Note: every value here is a machine-learned estimate of the named method's result; none was calculated or measured. Some random noise has been added.

Checked the surrogate DFT-HSE06 binding energy E_b (neutral pair from neutral constituents, energy cost of separating the pair) for the Al_Ga–Cr_i pair in beta-gallium oxide and got 1.0 eV.
For the binding energy Eb (neutral defects, isolated defects minus complex) for Ag substituting for Zr complexed with Sr substituting for Hf in HfZrO4 (Pc, ordered mixed crystal), the surrogate DFT-HSE06 value is 0.0 eV.
Entry for the complex formed by an interstitial scandium atom and an interstitial palladium atom (Sc_i–Pd_i) in rutile stannic oxide (P4_2/mnm): surrogate DFT-HSE06 complex binding energy (neutral defects, positive if bound) = 0.94 eV.
Note on an oxygen interstitial defect next to a substitutional yttrium impurity at the gallium site in AsGa: binding energy (positive if they attract) (between neutral defects) with surrogate DFT-HSE06 is about 0.9 eV.
We consider the complex formed by F incorporated on the O sublattice and an interstitial Zn atom in alpha-quartz SiO2, for which the surrogate DFT-HSE06 binding energy (positive if they attract) (between neutral defects) is 0.9 eV.
For the Ru-H pair (Ruᵢ–Hᵢ) in hexagonal lanthanum sesquioxide, the E_b (energy cost of separating the pair) for neutral defects expected from surrogate DFT-HSE06 is about 1.4 eV.
If surrogate DFT-HSE06 is used for the (O_N + Bi_N) complex in c-boron nitride, the resulting E_bind for neutral pair from neutral constituents (positive = bound) is -0.3 eV.
Our surrogate DFT-HSE06 estimate of the E_bind (positive if bound) for neutral pair from neutral constituents for the complex formed by the sodium interstitial and a substitutional chlorine impurity at the oxygen site (Naᵢ–Cl_O) in tetragonal germanium(IV) oxide is about -0.19 eV.
